We used a machine-learned model to estimate what the named method would give for every value below; these are not calculations or measurements. Some random noise has been added.

Our surrogate r2SCAN estimate of the best-site segregation energy (interface minus semiconductor interior) for the vanadium interstitial at the buried interface of PtGe2-covered Ge(001) (remark: an idealized interface) is about -3.1 eV.
When the Ti_i defect sitting between the Gd5Si3 film and the Ge(111) surface (remark: an idealized interface) is treated with surrogate r2SCAN, the interfacial dopant segregation energy is about -3.5 eV.
Entry for Mg substituting for Ge at the boundary between Ge(001) and a film of Zr (hcp) (remark: an idealized interface): surrogate r2SCAN bulk-to-interface segregation energy = -2.34 eV.
With the surrogate r2SCAN functional, the minimum segregation energy (interface minus semiconductor interior, at the most favourable site) for an interstitial Cu atom at the interface that Ge(001) forms with ZrGe (remark: an idealized interface) works out to -2.0 eV.
When a substitutional In atom at an interface site in the Zr5Ge3/Si(001) stack (remark: an idealized interface) is treated with surrogate r2SCAN, the dopant segregation energy (positive if the dopant prefers the semiconductor interior to every interface site) is -2.5 eV.
For the Sb/Si(111) heterointerface hosting one Fe atom in an interstitial position (remark: an idealized interface), the dopant segregation energy (best interface site relative to the semiconductor interior, negative if the interface is preferred) at the surrogate r2SCAN level of theory is -0.87 eV.
